Surrogate-model predictions

Compound; Symmetry; System; Functional; Remark; Result
α-Al2O3; R-3c; B on Al's site next to Ge on Al's site; surrogate HSE06; shallow levels aren't counted; depth of the -1/-3 level below the CBM 0.71 eV
NiSi; Pnma; W_Si–V_Si complex, orthorhombic; ML-r2SCAN; -; hopping barrier for long-range diffusion 1.91 eV
cubic ZnS; -; O atom occupying a S site paired with a vacant Zn site; ML-estimated HSE06; -; energy released by the reaction O_S(0) + v_Zn(-1) → O_S–v_Zn(-1) 0.86 eV
zinc-blende GaAs; -; Mg_Ga-Mg_Ga pair; surrogate HSE06; -; binding energy (attraction positive) for Mg_Ga(-1) + Mg_Ga(-1) → Mg_Ga–Mg_Ga(-2) -0.32 eV
silicon; -; interstitial Li immediately neighbouring N at a site normally held by Si; estimated HSE06; -; complex binding energy with E_F at mid-gap 0.88 eV
wurtzite AlN; -; Ag substituting for Al immediately neighbouring Si on the Al sublattice; ML-HSE06; -; reaction energy gain for Ag_Al(-2) + Si_Al(+1) → Ag_Al–Si_Al(-1) 1.21 eV
rhombohedral LaAlO3; -; 1NN complex of the Ge_La substitutional defect with Ta occupying one La site; ML-estimated HSE06; -; energy lowering upon pairing, Ge_La(-1) + Ta_La(+1) → Ge_La–Ta_La(0) 0.58 eV
InGaZnO4; -; Co interstitial carrying total charge 0, ordered crystalline; estimated r2SCAN; -; activation energy for migration 0.44 eV
fluorite CaF2; -; Al occupying one Ca site next to Be on the Ca sublattice; ML-HSE06; shallow levels aren't counted; -1/-2 level, VBM-referenced 9.19 eV
monoclinic ZrO2; P21/c; nearest-neighbour pair of the Sn-on-Zr substitution and the Nb_Zr substitutional defect; ML-predicted HSE06; shallow levels aren't counted; ε(0/-1) − E_V 4.13 eV
zinc-blende GaP; -; Li in place of one Ga atom paired with a vacancy on the Ga site; surrogate HSE06; shallow levels aren't counted; position of the -1/-2 level above the VBM 0.95 eV
monoclinic HfO2; -; boron at a hafnium site next to nickel in place of one hafnium atom; ML-predicted HSE06; shallow levels aren't counted; energy of the -3/-4 transition above the valence band top 5.19 eV